Machine-learning estimates, not calculations

Ba$_3$Nb$_2$O$_8$(01-12)/CuSbS$_2$(001) was studied in ML-r²SCAN+rVV10, where its interfacial work of separation equals 0.67 J/m².